Estimates, from a fitted model

# ML-estimated elastic constant C44 [GPa]
Ti0.94Zr0.06: 44